# ML estimates for materials that may not exist

Crystal & Theory & Result \\
\hline
ScF$_3$(100) [Pm$\bar{3}$m]/Cu$_2$ZnSiTe$_4$(001) [I$\bar{4}$2m] heterojunction & ML-r2SCAN+rVV10 with HSE06 band edges & VBO (ScF$_3$ − Cu$_2$ZnSiTe$_4$) -6.84 eV \\
amorphous As60Mg32Rh8 oxynitride with 23% N & an ML model of a learned potential & density ρ 3.87 g cm⁻³ \\